These calculated values have been blurred a little, so none is exact

1. ferroelectric orthorhombic HfO2, complex formed by an Al-for-Hf substitution and a Sr-for-Hf substitution: approximate DFT-HSE06 (remark: the host may rearrange around Al_Hf–Sr_Hf(+3); the host may rearrange around Al_Hf(+1); the host may rearrange around Sr_Hf(+2)) binding energy (positive if they attract) (Al_Hf(+1) + Sr_Hf(+2) → Al_Hf–Sr_Hf(+3)) 0.93 eV